Approximate values from a learned model for real and hypothetical materials (not calculations):

ML-DFT (r2SCAN) gives the (0001) surface of TaNb3Ag4O12 in R-3 an ionization potential of 5.58 eV.
ML-hybrid DFT (HSE06) predicts that V4Cu4Ca5Sr3O24 in No. 8 has an estimated band gap of 1.83 eV.
ML-r2SCAN+rVV10 predicts that a (01-1) slab of YAgCs2I6 in No. 1 has an ionization potential of 5.87 eV.
ML-DFT (r2SCAN) gives Nb2VPd in P42/mnm an electrical resistivity at 300 K of 96 μΩ-cm.
ML-DFT (r2SCAN) predicts that KTi20O8Ga16 in P-3m1 has a modulus of rigidity (G) of 51 GPa.
ML-DFT (r2SCAN) predicts that SrAl on amorphous Al2O3 (remark: a learned potential made the glass; this method failed a lab check) has an effective work function of 3.27 eV.
ML-hybrid DFT (HSE06) predicts that the (201) surface of SrAlGaCoS2 in P-1 (from the bulk band edges) has an ionization potential of 4.32 eV.
ML-DFT (r2SCAN) gives W8O in No. 164 an E_form of -0.13 eV/atom.